lutetium niobate in C2/c was studied in ML-r²SCAN, where its average linear thermal expansivity at T = 300 K equals 9.4 ppm/K.
dititanium nitride in I41/amd was studied in ML-r²SCAN, where its average linear thermal expansivity at T = 300 K equals 5.2 ppm/K.